# Machine-learning estimates for known or invented materials (not simulated directly)

When the NaTaO₃–KTaO₃ heterointerface (substrate: PbSnO₃(001)) is calculated with an ML model of a dielectric-dependent hybrid+SOC (remark: this method failed a lab check), the CBO (second layer − the first layer) is -0.29 eV.